A fitted model's guesses

At the ML model of a dielectric-dependent hybrid + SOC level, β-AlIn0.25Ga0.75O3/β-AlGaO3 on β-In0.25Ga1.75O3(001) (remark: this method failed a lab check) shows a hole barrier from the first layer into the second of -0.04 eV.
At the ML model of a dielectric-dependent hybrid + SOC level, SrTiO3/Ba0.5Pb0.5TiO3 on KTaO3(001) (remark: this method failed a lab check) shows a hole barrier from the first layer into the second of -0.60 eV.
At the ML model of a dielectric-dependent hybrid + SOC level, β-Ga2O3/β-(Al0.75Ga0.25)2O3 on β-Al1.5Ga0.5O3(−201) (remark: this method failed a lab check) shows a hole barrier from the first layer into the second of 0.42 eV.
At the ML model of a dielectric-dependent hybrid + SOC level, LaAl0.25Y0.75O3/PbZrO3 on LaInO3(001) (remark: this method failed a lab check) shows a hole barrier from the first layer into the second of -0.76 eV.